{"compound": "P4/nmm PrOBr(001) on R3c LiTaO3(11-20)", "method": "ML-r2SCAN+rVV10 with HSE06 band edges", "remark": "4f levels left out", "valence offset (film less substrate) [eV]": 0.75}
{"compound": "I41/a BaWO4(001) on C2/m In2Ge2O7(010)", "method": "ML-r2SCAN+rVV10 with HSE06 band edges", "valence offset (film less substrate) [eV]": -0.25}
{"compound": "cubic Ba2MgWO6(110) on tetragonal BaTe2(100)", "method": "ML-r2SCAN+rVV10 with HSE06 band edges", "valence offset (film less substrate) [eV]": -3.22}
{"compound": "orthorhombic Sb2S3(100) on cubic ZnGa2O4(100)", "method": "ML-r2SCAN+rVV10 with HSE06 band edges", "valence offset (film less substrate) [eV]": 2.69}
{"compound": "cubic NaCl(100) on rhombohedral RbLaS2(10-14)", "method": "ML-r2SCAN+rVV10 with HSE06 band edges", "valence offset (film less substrate) [eV]": -2.26}
{"compound": "cubic LiBr(100) on rhombohedral Sb2Te3(0001)", "method": "ML-r2SCAN+rVV10 with HSE06 band edges", "valence offset (film less substrate) [eV]": -2.32}
{"compound": "R-3c Fe2O3(10-11) on Fd-3m Si(100), fit 3", "method": "ML-r2SCAN+rVV10 with HSE06 band edges", "valence offset (film less substrate) [eV]": -1.98}
{"compound": "trigonal Mg3Sb2(0001) on cubic GaAs(100)", "method": "ML-r2SCAN+rVV10 with HSE06 band edges", "valence offset (film less substrate) [eV]": 0.03}
{"compound": "rhombohedral MgAl2Se4(0001) on trigonal SiO2(01-11), lattice match 2", "method": "ML-r2SCAN+rVV10 with HSE06 band edges", "valence offset (film less substrate) [eV]": 4.11}
{"compound": "cubic Ca3BiN(100) on cubic Rb2SnCl6(111)", "method": "ML-r2SCAN+rVV10 with HSE06 band edges", "valence offset (film less substrate) [eV]": 4.05}
{"compound": "Imm2 SrSi6N8(100) on R3m ZrCl2(0001), fit 2", "method": "ML-r2SCAN+rVV10 with HSE06 band edges", "valence offset (film less substrate) [eV]": -2.69}
{"compound": "rhombohedral NaLuS2(0001) on trigonal SiO2(10-10), lattice match 2", "method": "ML-r2SCAN+rVV10 with HSE06 band edges", "valence offset (film less substrate) [eV]": 3.62}
{"compound": "cubic ZnS(110) on orthorhombic Ba3GeO(010)", "method": "ML-r2SCAN+rVV10 with HSE06 band edges", "valence offset (film less substrate) [eV]": -2.59}
{"compound": "hexagonal LiNbO2(0001) on cubic HfO2(110), lattice match 3", "method": "ML-r2SCAN+rVV10 with HSE06 band edges", "valence offset (film less substrate) [eV]": 3.40}
{"compound": "cubic SrCl2(111) on GaSe(0001) (P63/mmc)", "method": "ML-r2SCAN+rVV10 with HSE06 band edges", "valence offset (film less substrate) [eV]": -2.52}
{"compound": "orthorhombic SrSnO3(001) on cubic ThO2(111)", "method": "ML-r2SCAN+rVV10 with HSE06 band edges", "valence offset (film less substrate) [eV]": -0.56}